Throughout this document, values are a machine-learned model's estimates of what the named functional would produce, not calculations or measurements. Some random noise has been added.

Checked the ML-r2SCAN interface segregation energy for the Ni interstitial at the buried interface of CaGe-covered Ge(110) (remark: an idealized interface) and got -1.0 eV.
Checked the ML-r2SCAN+rVV10 relaxed work of separation (impurity left on the energetically preferred surface) for the Ta(110)-on-AlF3(10-10) (rhombohedral trifluoride structure) interface carrying an amount of C equivalent to 0.94 ML (remark: this method failed a lab check: a work of adhesion's change between two substrates) and got 1.3 J/m2.
Applied to Ni(001) on LiF(110) (rock salt structure) with 8.2 atoms of F per square nanometre where the two meet (remark: not checked against measurements), ML-r2SCAN gives the relaxed separation work as about 0.5 J/m².
The short answer is that the ML-r2SCAN separation energy per unit area (after relaxation, impurity kept on the side that minimizes the energy) for an overlayer of RuAl(110) on rutile-type IrO2(110) with H impurities at 1.0e15 cm⁻² at the buried interface (remark: not checked against measurements) is 1.1 J/m².
System: W on the Ge sublattice next to a single W interstitial in SiGe (F-43m) (remark: all defects neutral); functional: ML-HSE06; pair binding energy: 2.33 eV.
Applied to Sn substituting for Si at the buried interface of amorphous ZrO1.71N0.19-covered SiGe3(001) (remark: an idealized interface; a learned potential made the glass), ML-r2SCAN gives the bulk-to-interface segregation energy as 0.2 eV.
ML-r2SCAN interface segregation energy (referenced to the dopant inside the semiconductor, negative if the best interface site attracts it) for Sn substituting for Ge at the interface that Ge(001) forms with Bi (arsenic type) (remark: an idealized interface): -0.2 eV.
In the case of the LaSi/Ge(001) interface with a single Ag interstitial (remark: an idealized interface), the segregation energy (best interface site versus semiconductor bulk, negative values favour pile-up) from ML-r2SCAN is -2.7 eV.
The film-substrate work of separation (including relaxation, with the impurity remaining on the surface where it is more stable) obtained with ML-r2SCAN for a layer of Ir(111) on a substrate of rock salt-type KCl(001) with C at 5.1 atoms per nm² sandwiched between them (remark: not checked against measurements) is 0.03 J/m².
Applied to W at an interstitial site paired with Sb at a site normally held by Cd at nearest-neighbour distance in zinc-blende CdTe, ML-HSE06 gives the pairing energy (isolated neutral defects minus neutral pair, positive if bound) as 2.46 eV.
Checked the ML-HSE06 interstitial trapping energy for an interstitial Pd atom attached to the Te2V complex in Ge (Fd-3m) (remark: all defects neutral) and got about 2.14 eV.
Going by ML-r2SCAN, the segregation energy (minimum dopant energy over interface sites minus its energy within the semiconductor) for one Cr atom in an interstitial position at the interface that Si(111) forms with Sr (remark: an idealized interface) should be -1.7 eV.
Turning to a single Mo interstitial at the interface of Fe (bcc) on Ge(110) (remark: an idealized interface), the ML-r2SCAN best-site segregation energy amounts to -2.5 eV.
